crystal & space group & system & theory & remark & result \\
\hline
Al6V12In4Ir & Amm2 & - & ML-r²SCAN & - & formation energy per atom -0.21 eV/atom \\
InAlAs$_{2}$ (001) covered by VRh$_{3}$ & - & - & ML-r²SCAN & - & interface energy per unit area 0.49 J m-2 \\
NdAl3Zr4S14 & R-3m & - & ML-HSE & 4f levels left out & estimated band gap E$_{g}$ 1.63 eV \\
ZnSn(SO4)3 & P-1 & - & ML-r2SCAN+U & without LO-TO splitting & highest phonon wavenumber at q = 0 (without LO–TO splitting) 1326 cm⁻¹ \\
cubic MgO (100) with an orthorhombic Ni$_{2}$Si (001) overlayer, fit 2 & - & - & ML-r2SCAN+rVV10 & this method failed a lab check & work of separation W$_{sep}$ 1.05 J m-2 \\
diamond (111) covered by Ti$_{3}$Pd$_{5}$ & - & - & ML-r2SCAN with HSE06 band edges & this method failed a lab check & electron injection barrier 3.90 eV \\
Nb3Rh on ZnO(000-1) & - & - & ML-r2SCAN with HSE06 band edges & this method failed a lab check & electron injection barrier 0.16 eV \\
Mg$_{3}$NiB$_{6}$Ru$_{4}$ & Pm$\bar{3}$m, #221 & - & ML-r²SCAN & without LO-TO splitting & highest phonon wavenumber at q = 0 (without LO–TO splitting) 757 cm⁻¹ \\
In$_{2}$SbSe$_{5}$ & C2/m, #12 & - & ML-r²SCAN & - & formation energy per atom -0.47 eV/atom \\
amorphous 54La$_{2}$O$_{3}$·46Ga$_{2}$O$_{3}$ & - & - & ML-r²SCAN & a learned potential made the glass & estimated bandgap energy with band tails included 3.74 eV \\
amorphous SiO2/HfO2 with an oxide layer of 50% Be and 50% Te & - & - & ML-r²SCAN & a learned potential made the glass; this method failed a lab check; the HfO2 is largely crystalline & ΔV$_{th}$ -0.420 V \\
K$_{29}$MgCaO(CN$_{2}$)$_{15}$(NH$_{2}$) & Cm, #8 & - & ML-r2SCAN+rVV10 & - & estimated band gap E$_{g}$ 3.56 eV \\
Lu3TePbO3F9 & P21 & - & ML-r²SCAN & - & static dielectric constant ε$_{0}$ 14.4 \\
Sr$_{5}$Y$_{6}$PbO$_{15}$ & P$\bar{4}$3m, #215 & - & ML-r²SCAN & - & ion-clamped dielectric constant 3.96 \\
Zr8CN2 & C2/m & (001) surface & ML-r²SCAN & - & E$_{ads}$(H) from r2SCAN -1.51 eV \\
Ag$_{2}$ZnSiSe$_{4}$ & I$\bar{4}$2m, #121 & (001) face & ML-r2SCAN+rVV10 & - & surface energy σ 0.47 J m-2 \\